# Learned estimates of DFT results for materials that may not exist (not first-principles results)

## In₀.₉₃₇₅Al₀.₀₆₂₅As₀.₁₈₇₅P₀.₈₁₂₅/In₀.₅Ga₀.₅As₀.₅₆₂₅Sb₀.₄₃₇₅ heterojunction on a (110) InP substrate
ML-HSE06 + spin-orbit coupling results
remark: this method failed a lab check
CBO (second layer − the first layer): 0.01 eV